Task: estimate the ML-r²SCAN+U result for Mn4Sb2O9 [P-3c1].
Answer: band gap pressure coefficient 0 meV/GPa

Task: estimate the ML-r²SCAN result for tungsten trifluoride [Fm-3m].
Answer: band gap pressure coefficient 7 meV/GPa

Q: What does ML-r²SCAN give for Ga2SiTe [I-42d]?
A: The band gap pressure coefficient is -9 meV/GPa.

Q: What does ML-r²SCAN give for Ba2Mg3GaF13 [Ibam]?
A: The band gap pressure coefficient is 69 meV/GPa.